Estimated by a model fitted to DFT

We ran ML-predicted r2SCAN+rVV10 on Mg(0001) on MgGa2O4(001) (spinel structure) (remark: this method failed a lab check: a work of adhesion's change between two substrates) and found that its reversible work per unit area to separate the interface into two free surfaces is 0.74 J/m^2.
We ran ML-predicted r2SCAN+rVV10 on VH$_{2}$(110) (Fm$\bar{3}$m) on top of MgI$_{2}$(0001) (P$\bar{3}$m1) (remark: this method failed a lab check: work of separation) and found that its work per unit area to separate the interface into two free surfaces is 0.32 J/m^2.